Properties predicted by machine learning (not calculations)

| Formula | Space group | System | Functional | Remark | Result |
|---|---|---|---|---|---|
| orthorhombic Cd2NiSe2Te | #44 | (010) slab | ML-r2SCAN+rVV10 | - | IP 5.39 eV |
| W3Tl/a-SiO2 | - | - | ML-r²SCAN | a learned potential made the glass | W_sep (unrelaxed) 0.33 J/m^2 |
| Ca2N/AlAs (001) Schottky junction | - | - | ML-r2SCAN with HSE06 band edges | this method failed a lab check | φBn 0.73 eV |
| Ba2TiO4 (001) covered by hexagonal ZnS (10-10) [4H polytype] | - | - | ML-r2SCAN+rVV10 | this method failed a lab check | separation work 0.89 J/m^2 |
| Cu2Al2Te3S | C2 | interstitial Cu, in the growth that favours it most | ML-r2SCAN with HSE06 band edges | further charges may be stable | formation energy (EF = Eg/2) 1.52 eV |
| triclinic Re2Mo5C7 | #1 | - | ML-r²SCAN | - | ΔEf -0.06 eV/atom |
| Hf2TiS6 | C2/m | Ga on Hf's site, in the growth that favours it most | ML-r2SCAN+rVV10 with HSE06 band edges | further charges may be stable | formation energy (EF = Eg/2) 0.94 eV |
| Ba3Nb2O8 (01-12) covered by BaBr2 (100) | - | - | ML-r2SCAN+rVV10 | this method failed a lab check | separation work 0.77 J/m^2 |
| orthorhombic InMg2Ba6 | #69 | - | ML-r²SCAN | - | ΔEf -0.15 eV/atom |
| Ti (0001) on top of LiAlO2 (100) | - | - | ML-r2SCAN+rVV10 | this method failed a lab check | ideal work of separation (W_sep) 1.39 J/m^2 |
| Fd-3m NdMg2(110) on R-3m GaGeTe(0001) | - | - | ML-r2SCAN+rVV10 with HSE06 band edges | this method failed a lab check; 4f levels left out | φBn 0.50 eV |
| glassy LaAlHfYOxNy (La:Al:Hf:Y = 63:18:10:9, O:N = 68:32) | - | - | ML-r²SCAN | a learned potential made the glass | εs 24.1 |